Calculated results with some random noise added

compound & symmetry & case & functional & remark & result \\
\hline
alpha-GaN & - & C-on-N substitution next to a P-on-N substitution (C$_\text{N}$–P$_\text{N}$) & approximate HSE06 & - & binding energy (positive = bound) for (C$_\text{N}$–P$_\text{N}$)$^{-1}$ from C$_\text{N}^{-1}$ + P$_\text{N}^{0}$ 0.18 eV \\
ordered Hf$_{0.5}$Zr$_{0.5}$O$_{2}$ & Pc & N-on-O substitution next to a Ta-on-Hf substitution (N$_\text{O}$–Ta$_\text{Hf}$), an ordered alloy & approximate HSE06 & - & binding energy (positive = bound) for (N$_\text{O}$–Ta$_\text{Hf}$)$^{+2}$ from N$_\text{O}^{+1}$ + Ta$_\text{Hf}^{+1}$ 0.44 eV \\
4H-SiC & - & As-on-Si substitution next to a Be-on-Si substitution (As$_\text{Si}$–Be$_\text{Si}$) & approximate HSE06 & - & binding energy (positive = bound) for (As$_\text{Si}$–Be$_\text{Si}$)$^{-1}$ from As$_\text{Si}^{+1}$ + Be$_\text{Si}^{-2}$ 0.85 eV \\
bromellite (BeO) & - & Li-on-Be substitution next to a Li-on-Be substitution (Li$_\text{Be}$–Li$_\text{Be}$) & approximate HSE06 & - & binding energy (positive = bound) for (Li$_\text{Be}$–Li$_\text{Be}$)$^{+1}$ from Li$_\text{Be}^{0}$ + Li$_\text{Be}^{+1}$ 0.78 eV \\
zircon-type HfSiO$_{4}$ & - & Al-on-Si substitution next to a Si antisite on the Hf site (Al$_\text{Si}$–Si$_\text{Hf}$) & approximate HSE06 & Al_Si–Si_Hf can rearrange into a lower defect & transition level ε(-2/-3) measured from the VBM 6.01 eV \\
monoclinic Ga$_{2}$O$_{3}$ & - & Ge-on-Ga substitution next to interstitial H (Ge$_\text{Ga}$–H$_\text{i}$) & approximate HSE06 & - & binding energy (positive = bound) for (Ge$_\text{Ga}$–H$_\text{i}$)$^{0}$ from Ge$_\text{Ga}^{+1}$ + H$_\text{i}^{+1}$ + 2 e⁻ 0.24 eV \\
Si-I & - & substitutional Sb dopant next to interstitial C (Sb$_\text{Si}$–C$_\text{i}$) & approximate HSE06 & - & binding energy (positive = bound) for (Sb$_\text{Si}$–C$_\text{i}$)$^{0}$ from Sb$_\text{Si}^{+1}$ + C$_\text{i}^{-1}$ 1.07 eV \\
anatase (TiO$_{2}$) & - & F-on-O substitution next to a Nb-on-Ti substitution (F$_\text{O}$–Nb$_\text{Ti}$) & approximate HSE06 & - & binding energy (positive = bound) for E$_{F}$ at midgap -0.06 eV \\
zinc blende Si$_{0.5}$Ge$_{0.5}$ & - & P-on-Ge substitution next to a Si monovacancy (P$_\text{Ge}$–V$_\text{Si}$), an ordered alloy & approximate HSE06 & - & binding energy (positive = bound) for (P$_\text{Ge}$–V$_\text{Si}$)$^{0}$ from P$_\text{Ge}^{+1}$ + V$_\text{Si}^{-1}$ 0.86 eV \\
rock salt TiN & - & vanadium–vacancy pair moving on the Ti sublattice & approximate r2SCAN & - & three-dimensional migration energy 3.73 eV \\
2H-MoS$_{2}$ & P6$_{3}$/mmc & Cl-on-S substitution next to a Ta-on-Mo substitution (Cl$_\text{S}$–Ta$_\text{Mo}$) & approximate HSE06 & - & binding energy (positive = bound) for E$_{F}$ at midgap 0.88 eV \\
ZnO & P63mc & P migration by the interstitial mechanism, wurtzite, charge +5 & approximate HSE06 & r2SCAN's barrier changed by +0.45 eV from the smaller supercell to the larger, so it may not be converged in the cell's size; In r2SCAN another form that isn't compact lies up to 0.2 eV below the one that the barrier counts from & three-dimensional migration energy 2.7 eV \\